Estimates for ideal, clean interfaces

TiAl3(101) (I4/mmm)/Cr5B3(001) (I4/mcm) stack / ML-r2SCAN+rVV10 / interfacial work of separation: 4.43 J m-2